Surrogate-model predictions

formula	symmetry	case	functional	neutral-state association energy [eV]
InGaZnO4	P2/m	complex of a vacancy left by a missing Ga atom and substitutional Mn on the In site at nearest-neighbour separation, an ordered alloy	estimated HSE06	0.19